At the ML-r2SCAN+rVV10 level, CsNaBaBr$_4$ [P2$_1$/m, #11] shows a formation energy of -2.14 eV/atom.
At the ML-r2SCAN+rVV10 with HSE06 band edges level, α-cristobalite-type SiO$_2$ (111) with a RuAl (110) overlayer shows an electron barrier of 4.49 eV.
At the ML-r2SCAN+rVV10 level, melt-quenched amorphous germanium-antimony-selenium (19 at.% Ge, 47 at.% Sb and 34 at.% Se) (remark: a learned potential made the glass) shows a density of 5.47 g/cm³.
At the ML-DFT (r2SCAN) level, Sc$_6$CSe$_2$Si$_3$ [C2/m, #12] shows a shear modulus of 55 GPa.
At the ML-RPBE level, the (011) surface of Hf3B [Cmcm] shows an adsorption energy of O by RPBE of -3.30 eV.
At the ML-DFT (r2SCAN) level, Mg$_4$Au$_2$Zn [R$\bar{3}$m, #166] shows a bulk modulus of 69 GPa.
According to an ML model of a dielectric-dependent hybrid with spin–orbit coupling, the junction between β-Al$_{0.25}$In$_{0.5}$Ga$_{1.25}$O$_3$ and β-(Al$_{0.75}$Ga$_{0.25}$)$_2$O$_3$, strained to β-Ga$_2$O$_3$ (010) (remark: this method failed a lab check) has a hole barrier from the first layer into the second of 0.28 eV.
According to ML-DFT (r2SCAN), La$_2$PdNi$_3$(10$\bar{1}$1) surface [P6$_3$/mmc, #194] has a surface energy of 1.12 J/m2.
At the ML-DFT (r2SCAN) level, Mg at infinite dilution in face-centered cubic elemental silver shows a heat of solution from its element of -0.55 eV.
According to ML-DFT (r2SCAN), V and Nb on each other's sites in MnNb4VFe3S12 [P4/nmm] (charge: 0) has an energy to exchange two nearby atoms of 0.32 eV.
According to ML-DFT (r2SCAN), Ca$_3$BiAg$_2$ [P$\bar{6}$2m, #189] has a formation energy of -0.54 eV/atom.
At the ML-DFT (r2SCAN) level, a neutral Cu vacancy (V$_{Cu}$) in Ba$_3$Cu$_4$As$_4$ [Immm, #71] (under copper-rich conditions) shows a formation energy of 0.05 eV.